Properties predicted by machine learning (not calculations):

When cubic NaMg$_2$ReTe$_6$ (#205) is calculated with ML-DFT-r2SCAN, the predicted band gap is 0.61 eV.
When orthorhombic magnesium indium sulfide (#62) is calculated with ML-DFT-r2SCAN, the mean lattice thermal conductivity with one isotope of each element at 300 K by the Boltzmann equation in r2SCAN is 2.97 W/(m K).